crystal & symmetry & method & largest phonon DOS gap [cm^-1] \\
\hline
FeAsO4 & P21/c & ML-r²SCAN+U & 202 \\
Cd$_{2}$SiO$_{4}$ & Fddd & ML-r²SCAN+rVV10 & 242 \\
CaGeSi$_{3}$O$_{9}$ & P$\bar{6}$c2 & ML-DFT (r2SCAN) & 121 \\
Eu$_{2}$CoTiO$_{6}$ (europium cobalt titanium oxide) & C2/m & ML-r²SCAN+U & 25 \\
RaPtSbO$_{6}$ & P312 & ML-DFT (r2SCAN) & 90 \\
Nd(OH)$_{2}$I & Pnma & ML-DFT (r2SCAN) & 2703 \\
La4MnSSe6 & P-1 & ML-DFT (r2SCAN) & 12 \\
CdBr$_{2}$ (cadmium bromide) & I4$_{1}$/acd & ML-r²SCAN+rVV10 & 3 \\
SrCa$_{2}$Ti$_{2}$H$_{14}$ (strontium calcium titanium hydride) & I4/mmm & ML-DFT (r2SCAN) & 237 \\
CaGa$_{2}$GeO$_{6}$ & C2/c & ML-DFT (r2SCAN) & 109 \\
ZrGeTe & P4/nmm & ML-r²SCAN+rVV10 & 1 \\
Mo$_{4}$Al$_{23}$ intermetallic & P6$_{3}$/mmc & ML-DFT (r2SCAN) & 8 \\
TiGe$_{2}$O$_{6}$ & P4$_{2}$/mnm & ML-DFT (r2SCAN) & 2 \\
Zn$_{5}$O$_{4}$Te & Immm & ML-DFT (r2SCAN) & 3 \\
TiPt$_{3}$ intermetallic & Pm$\bar{3}$m & ML-DFT (r2SCAN) & 3 \\
RaAlGeF & P4/nmm & ML-DFT (r2SCAN) & 17 \\
SrPtGeO6 & Pm & ML-DFT (r2SCAN) & 54 \\
orthorhombic perovskite YScO$_{3}$ & - & ML-DFT (r2SCAN) & 31 \\
ZnNi2O3 & P-3m1 & ML-DFT (r2SCAN) & 0 \\
AuBr (gold bromide) & P2/m & ML-r²SCAN+rVV10 & 24 \\
VAs$_{2}$O$_{6}$ & P1 & ML-r²SCAN+U & 62 \\
Gd2AlVBW2O13 & Pnma & ML-r²SCAN+U & 95 \\
Mg$_{2}$Rh intermetallic & Fd$\bar{3}$m & ML-DFT (r2SCAN) & 14 \\
BaPtSeO$_{6}$ & P312 & ML-DFT (r2SCAN) & 85 \\